Machine-learning estimates for materials that may not exist (not simulated directly)

We ran ML-r2SCAN on Cr and Co on each other's sites in CrCo3 (space group Pm-3m) (charge: 0) and found that its energy to exchange two nearby atoms is 0.40 eV.
When the (110) surface of orthorhombic NaZnPbAs (space group P2₁2₁2₁) is calculated with ML-r2SCAN, the ionization potential is 3.71 eV.
We ran ML-r2SCAN on triclinic Ag₂GeTeS₂ (space group P1) and found that its electronic permittivity by r2SCAN is 8.9.
When rhombohedral TlAu₄Ag₆ (space group R3̄m) is calculated with ML-r2SCAN, from the Fermi surface, the mean plasma frequency is 6.39 eV.
When the (02-27) surface of CuCr2S4 (space group R-3m) is calculated with ML-r2SCAN, the work function is 5.74 eV.
We ran ML-HSE06 on amorphous 71.9TiO₂-12.4Al₂O₃-15.7SiO₂ (mol%) (remark: a learned potential made the glass) and found that its estimated gap with tail states is 4.04 eV.
We ran ML-HSE06 on NaLiAlBSe4 (space group Cmcm) and found that its estimated band gap is 3.14 eV.
When the (001) surface of monoclinic Pt₃Ge₅ (space group Pm) is calculated with ML-PBEsol, the work function is 4.67 eV.
We ran ML-r2SCAN on orthorhombic KNiVO₄ (space group Cmcm) (remark: without LO-TO splitting) and found that its top optical phonon is 922 cm⁻¹.
When the (011) surface of orthorhombic SrMgPd₂O₆ (space group Pmc2₁) (from the bulk band edges) is calculated with ML-r2SCAN+U, the ionization potential is 5.83 eV.
When GaSi on amorphous HfO2 is calculated with ML-r2SCAN (remark: a learned potential made the glass; this method failed a lab check), the effective work function is 3.78 eV.
When a-As₂₈Sb₂₃Ge₈S₄₁ is calculated with ML-HSE06 (remark: a learned potential made the glass), the estimated gap without tail states is 1.96 eV.
When trigonal TlSc₂PS₂ (space group P3̄m1) is calculated with ML-r2SCAN and r2SCAN+rVV10, the electronic permittivity is 9.5.
When cubic Zr₂Se₃ (space group Fd3̄m) is calculated with ML-r2SCAN+rVV10, the bulk modulus is 79 GPa.
When the (100) surface of monoclinic RbNaZr₂Mn₂F₁₄ (space group C2/c) (from the bulk band edges) is calculated with ML-HSE06, the ionization potential is 6.63 eV.
We ran ML-r2SCAN with HSE06 band edges on antisite Sn on the Mg sublattice (Sn_Mg) in tetragonal Mg₂SnSiAs₄ (space group I4̄) (remark: further charges may be stable) and found that its transition level above valence band (+1/0) is 1.37 eV.